Approximate values: calculated results with some random noise added.

The approximate r2SCAN meta-GGA functional places the energy at the substitutional site in the sixth Si atomic layer relative to the main interface site for substitutional Se on Ge or Si sites at the Si0.75Ge0.25/Si(001) interface (sheet concentration of 1.69×10¹⁴ atoms/cm²) (remark: the alloy is an ordered stand-in) at about 0.2 eV.
Density functional theory with approximate r2SCAN meta-GGA puts the energy change on moving the impurity from the main interface site to a substitutional site in the third atomic layer of Si for substitutional Sb on Ge or Si sites at the Si0.75Ge0.25/Si(001) interface (sheet concentration of 1.69×10¹⁴ atoms/cm²) (remark: the alloy is an ordered stand-in) at 0.0 eV.
Property: substitutional impurity energy on the gallium site in the second atomic plane of GaAs, referenced to the principal interface site; system: Al- or Ga-site Sc at the Al0.5Ga0.5As-on-GaAs(001) interface (sheet concentration of 1.56×10¹⁴ atoms/cm²); approximate HSE06 hybrid DFT value: 0.0 eV.
The approximate r2SCAN meta-GGA data give the energy on the In site in the first atomic layer of InP relative to the main interface site for Ga- or In-site Si at the In0.5Ga0.5As-on-InP(001) interface (sheet concentration of 1.43×10¹⁴ atoms/cm²) (remark: another sort of site lies lower) as 0.0 eV.
The substitutional impurity energy on the silicon site in the second atomic plane of Si0.75Ge0.25, referenced to the principal interface site for N substituting for Ge or Si at the Si/Si0.75Ge0.25(001) interface (sheet concentration of 1.66×10¹⁴ atoms/cm²) (remark: another sort of site lies lower; the alloy is an ordered stand-in; a nearly equal site gives another shift), according to approximate HSE06 hybrid DFT, is about 0.0 eV.
The approximate r2SCAN meta-GGA value of the energy change on moving the impurity from the main interface site to a substitutional site in the third atomic layer of Si for a substitutional Mg impurity (Ge or Si site) at the Ge-on-Si(001) interface (sheet concentration of 1.69×10¹⁴ atoms/cm²) is 0.88 eV.
For Bi in place of P at the interface of In0.5Al0.5P on In0.5Ga0.5P(001) (1.55×10¹⁴ per cm²), the substitutional impurity energy on the phosphorus site in the bulk region of In0.5Al0.5P, referenced to the principal interface site at the approximate HSE06 hybrid DFT level of theory is about 0.2 eV.
Our approximate HSE06 hybrid DFT estimate of the substitutional impurity energy on the nitrogen site in the bulk region of AlN, referenced to the principal interface site for phosphorus substituted for nitrogen at the interface of AlN grown on GaN(0001) (sheet concentration of 2.85×10¹⁴ atoms/cm²) is about 1.4 eV.
